Properties predicted by machine learning for known or invented materials (not simulated directly).

We ran ML-r2SCAN+rVV10 with HSE06 band edges on Si(110) (Fd-3m) on In4Sn3O12(01-1) (P-1) and found that its valence offset (film less substrate) is 2.88 eV. When CdS(10-10) (P63mc) on CuAlTe2(001) (I-42d), lattice match 2 is calculated with ML-r2SCAN+rVV10 with HSE06 band edges, the valence offset (film less substrate) is -1.06 eV. When I4/m Ga2Te5(121) on P-4m2 HgCdTe2(100) [zincblende (110)] is calculated with ML-r2SCAN+rVV10 with HSE06 band edges, the valence offset (film less substrate) is -0.31 eV. When Pnma CaTiO3(100) on I-42d AgInTe2(110) is calculated with ML-r2SCAN+rVV10 with HSE06 band edges, the valence offset (film less substrate) is -3.00 eV. When SrTa2O6(001) (Pnma) on Ca3BN3(100) (P4/mmm) is calculated with ML-r2SCAN+rVV10 with HSE06 band edges, the valence offset (film less substrate) is -3.91 eV. When Mg2GeO4(111) (Fd-3m) on SiGe(110) (F-43m) is calculated with ML-r2SCAN+rVV10 with HSE06 band edges, the valence offset (film less substrate) is -3.74 eV. When AgInS2(101) (I-42d) on Ge2Sb2Te5(0001) (P-3m1) is calculated with ML-r2SCAN+rVV10 with HSE06 band edges, the valence offset (film less substrate) is -0.95 eV. When R-3 CaSnO3(10-14) on I-42d CuGaSe2(110), fit 2 is calculated with ML-r2SCAN+rVV10 with HSE06 band edges, the valence offset (film less substrate) is -2.99 eV. We ran ML-r2SCAN+rVV10 with HSE06 band edges on BaMoO4(001) (I41/a) on Ba2ZnSb2(010) (Ibam) and found that its valence offset (film less substrate) is -4.73 eV. We ran ML-r2SCAN+rVV10 with HSE06 band edges on BaSe(100) (Fm-3m) on TaON(100) (P21/c) and found that its valence offset (film less substrate) is 1.65 eV. We ran ML-r2SCAN+rVV10 with HSE06 band edges on CuAlS2(110) (I-42d) on LiB3O5(100) (Pna21) and found that its valence offset (film less substrate) is 4.14 eV. We ran ML-r2SCAN+rVV10 with HSE06 band edges on F-43m ZnS(110) on P63/mmc MoTe2(0001) and found that its valence offset (film less substrate) is -1.56 eV.